Formula; Symmetry; Case; Method; Remark; Result
Hf₄Zr₃Ti₂Ge₃P₃; P4mm; -; ML-DFT-r2SCAN; -; intraband plasma energy at the r2SCAN level 3.20 eV
TiMn₅Nb₂Ga₂Au₂; P1; -; ML-DFT-r2SCAN; -; predicted bandgap energy 0.00 eV
LaAlO3/LaScO3 on KTaO3(001); -; -; an ML model of a dielectric-dependent hybrid + spin-orbit coupling; this method failed a lab check; band offset VBM(LaAlO₃) − VBM(LaScO₃) 0.07 eV
Sc₃Nb₂Si₃; P6₃/mcm; -; ML-DFT-r2SCAN; -; predicted bandgap energy 0.00 eV
Mg2MoO5; Cmcm; -; ML-DFT-HSE06; -; optical dielectric constant 3.79
fcc Pd(110) on top of tetragonal FeGa₃(001); -; -; ML-r²SCAN+rVV10; this method failed a lab check; W_sep 4.22 J/m^2
Fe(110) on a Ta-terminated tungsten carbide-type TaN(10−11) substrate; -; -; ML-r²SCAN+rVV10; this method failed a lab check; W_sep 4.42 J/m^2
AlGaN₂(0001) covered by Co₂Si; -; -; ML-r²SCAN with HSE06 band edges; this method failed a lab check; electron injection barrier 1.80 eV
Rb₂K₂HfS₄; P4/mmm; -; ML-DFT-r2SCAN; -; conduction-band effective mass 0.64 m0
Cd₄Te₂SeS; I-4; temperature: 300; ML-DFT-r2SCAN; -; average lattice thermal conductivity κL at 300 K without isotope scattering (Boltzmann transport equation, r2SCAN) 4.1 W/(m·K)
Rb₂CdV₂O₇; P2₁/c; neutral rubidium monovacancy (v_Rb), in the rubidium-rich limit; ML-DFT-r2SCAN; -; E_form 5.27 eV
amorphous Ga₀.₇₆Al₀.₁₇Sc₀.₀₇Ox; -; -; ML-DFT-r2SCAN; a learned potential made the glass; formation energy -2.49 eV atom⁻¹
TaPt5Ge; P4/mmm; (113) surface; ML-DFT-r2SCAN; -; electron work function 5.14 eV
ZrTi₃Cd₄Ir₈; P2₁/m; -; ML-DFT-r2SCAN; -; enthalpy of formation -0.61 eV atom⁻¹
Cu₃Ag₂Br₆Cl₂; F-43m; -; ML-DFT-r2SCAN; -; predicted bandgap energy 0.00 eV
RbAgPuCl₆; P-31c; -; ML-r²SCAN+U+rVV10 and HSE06; -; total (electronic + ionic) dielectric constant 6.14
LiCdGaS3; Cc; -; ML-r²SCAN+rVV10; -; shear modulus of elasticity 20.7 GPa
Au2RhSn; P4/mmm; -; ML-DFT-PBEsol; -; shear modulus of elasticity 34.7 GPa
antifluorite Mg₂Si(110) with a fcc Pt(111) overlayer; -; -; ML-r²SCAN+rVV10 with HSE06 band edges; this method failed a lab check; electron injection barrier 0.16 eV
Te₁₂Ir₇Pd₅Pb₆; P31m; -; ML-DFT-r2SCAN; -; enthalpy of formation -0.29 eV atom⁻¹
amorphous silicon-boron-nitrogen-hydrogen (28 at.% Si, 27 at.% B, 28 at.% N and 17 at.% H, ρ = 2.204 g/cm³); -; -; ML-r²SCAN+rVV10; a learned potential made the glass; elastic modulus 127 GPa
amorphous SiO₂/HfO₂ stack with an oxide layer whose cations are 75% scandium and 25% lutetium; -; -; ML-DFT-r2SCAN; "a learned potential made the glass; this method failed a lab check; the HfO2 is largely crystalline"; ΔVT -0.145 V
SiGe(110) covered by TaNi₂Ga; -; -; ML-r²SCAN with HSE06 band edges; this method failed a lab check; electron injection barrier 0.62 eV
Os₃Be₁₇; Im-3; -; ML-DFT-r2SCAN; -; electrical resistivity at 300 K 39.4 uOhm cm
CuMg₂IrO₆; R3; -; ML-DFT-r2SCAN; -; total (electronic + ionic) dielectric constant 26.6
amorphous P₀.₅₃Hf₀.₃₁In₀.₁₆; -; -; ML-r²SCAN+rVV10; a learned potential made the glass; density 7.95 g cm⁻³
Ba₈HfGe₇O₂₄; Pna2₁; Hf/Ge site exchange, charge: 0; ML-DFT-r2SCAN; -; site-exchange energy for two neighboring atoms 1.06 eV
CdSe(0001) covered by AuGa; -; -; ML-DFT-r2SCAN; -; interfacial energy per unit area (γ_int) 0.42 J/m^2
amorphous Y₀.₅₄Si₀.₃₁Al₀.₁₅O₁.₆₆; -; -; ML-DFT-HSE06; a learned potential made the glass; predicted Eg including tail states 5.51 eV
Cu2CdGeTe3Se; Cm; interstitial H; an ML model of the study of a defect (r²SCAN+rVV10, against HSE06's band edges); further charges may be stable; mid-gap defect formation energy in the most favourable chemical-potential limit 1.71 eV
Hf₅B₄C₃; P2/m; -; ML-DFT-r2SCAN; -; enthalpy of formation -0.98 eV atom⁻¹
(O₂)PdCl₅; P1; -; ML-DFT-HSE06; -; optical dielectric constant 4.77